Predictions of a model fitted to DFT for materials that may not exist (not first-principles results).

* rock-salt MgO(100) on a hexagonal Na$_3$P(0001) substrate: ML-r2SCAN+rVV10 with HSE06 band edges valence band step from Na$_3$P to MgO -3.0 eV
* Fm-3m MgO(100) on R-3m RbErS2(0001): ML-r2SCAN+rVV10 with HSE06 band edges (remark: 4f levels left out) valence band step from RbErS$_2$ to MgO -4.2 eV
* Fm-3m Ar(100) on Pm-3m BaSnO3(110): ML-r2SCAN+rVV10 with HSE06 band edges valence band step from BaSnO$_3$ to Ar -3.5 eV
* Pnma Sr3GeO(010) on Fd-3m Si(111), fit 2: ML-r2SCAN+rVV10 with HSE06 band edges valence band step from Si to Sr$_3$GeO 0.7 eV
* cubic BaZrO$_3$(100) on an orthorhombic BaSi$_2$O$_5$(100) substrate: ML-r2SCAN+rVV10 with HSE06 band edges valence band step from BaSi$_2$O$_5$ to BaZrO$_3$ 1.6 eV
* Ibam SiS2(010) on P3221 SiO2(01-11): ML-r2SCAN+rVV10 with HSE06 band edges valence band step from SiO$_2$ to SiS$_2$ 2.6 eV
* Pm-3m CsCl(110) on P-4m2 AlInAs2(100) [zincblende (110)]: ML-r2SCAN+rVV10 with HSE06 band edges valence band step from AlInAs$_2$ to CsCl -3.5 eV
* orthorhombic OsAs$_2$(010) on a hexagonal ZnO(10-10) substrate: ML-r2SCAN+rVV10 with HSE06 band edges valence band step from ZnO to OsAs$_2$ 1.5 eV
* cubic KBr(100) on a tetragonal Ag$_2$BaGeS$_4$(110) substrate: ML-r2SCAN+rVV10 with HSE06 band edges valence band step from Ag$_2$BaGeS$_4$ to KBr -2.5 eV
* cubic K$_2$Pt(111) on a SiC(111)A [F-43m] substrate, lattice match 2: ML-r2SCAN+rVV10 with HSE06 band edges valence band step from SiC to K$_2$Pt -0.7 eV
* rhombohedral CaPtF$_6$(01-12) on a trigonal Si$_3$N$_4$(10-10) substrate: ML-r2SCAN+rVV10 with HSE06 band edges valence band step from Si$_3$N$_4$ to CaPtF$_6$ -2.0 eV
* MgI₂(011̄1)/Ag₂BaSnSe₄(010) interface: ML-r2SCAN+rVV10 with HSE06 band edges valence band step from Ag$_2$BaSnSe$_4$ to MgI$_2$ -1.6 eV
* tetragonal InGaAs$_2$(100) [zincblende (110)] on a trigonal Se(10-10) substrate: ML-r2SCAN+rVV10 with HSE06 band edges valence band step from Se to InGaAs$_2$ 0.3 eV
* pyrite-type RuTe$_2$(110) on an orthorhombic PbZrO$_3$(001) substrate: ML-r2SCAN+rVV10 with HSE06 band edges valence band step from PbZrO$_3$ to RuTe$_2$ 0.7 eV
* I-42d CuAlTe2(110) on F-43m SiGe(110), fit 2: ML-r2SCAN+rVV10 with HSE06 band edges valence band step from SiGe to CuAlTe$_2$ -0.6 eV
* cubic SrF$_2$(111) on a tetragonal AgIn$_5$Se$_8$(001) substrate: ML-r2SCAN+rVV10 with HSE06 band edges valence band step from AgIn$_5$Se$_8$ to SrF$_2$ -3.6 eV